Wherever a method is named below, the value is a machine-learned estimate of what it would give, not a calculation or measurement. Some random noise has been added.

The dopant segregation energy that ML-predicted r2SCAN assigns to an interface between Ta5Si3 and SiGe(001) containing substitutional B (remark: an idealized interface) is about -0.7 eV.
Property: defect-pair binding energy (all species neutral, positive for attraction); system: the C-on-O substitution adjacent to the Sc_i defect in β-Ga2O3; ML-predicted HSE06 value: about 3.4 eV.
For reference, the ML-predicted HSE06 sequential binding energy (energy with which the preformed neutral cluster holds one further neutral interstitial) for silicon containing interstitial F attached to a single Zn2V defect is 2.9 eV.
At the ML-predicted HSE06 level, the pairing energy (isolated neutral defects minus neutral pair, positive if bound) for W at an interstitial site adjacent to an extra Al atom between lattice sites in cuprite Cu2O is 2.71 eV.
The dopant segregation energy (positive if the dopant prefers the semiconductor interior to every interface site) for B at a site normally held by Ge where MoSi2 meets Ge(111) (remark: an idealized interface), according to ML-predicted r2SCAN, is -0.2 eV.
For the CuAu(101)/TaB(111) (CrB structure) interface after the addition of 7.4 atoms/nm² of F (remark: this method has passed no lab check, and failed one on pairs that react), the ML-predicted r2SCAN+rVV10 work of separation (relaxed separated slabs minus the joined interface, per unit area, with the impurity on its preferred side) is 1.0 J/m2.
Here the pair dissociation energy (energy needed to split the neutral pair into isolated neutral defects) for Ba on the Ti sublattice and the Bi_O substitutional defect on neighbouring sites in tetragonal SrTiO3 is given by ML-predicted HSE06 as about 2.0 eV.
Within the ML-predicted r2SCAN approximation, the interfacial segregation energy for the H interstitial at the Ge(111) face beneath a layer of Cr3Ge (A15) (remark: an idealized interface) takes the value -1.8 eV.
Modelling a single In atom replacing Ge placed at the WSi2 (MoSi2 type)-on-Ge(001) interface (remark: an idealized interface) with ML-predicted r2SCAN, one finds that the best-site segregation energy (interface minus semiconductor interior) is -1.0 eV.
The ML-predicted r2SCAN prediction for the segregation energy (negative when the best interface site is more stable than a site inside the semiconductor) of a single Ru interstitial at an interface site in the RhSi/Si(001) stack (remark: an idealized interface) is -3.0 eV.
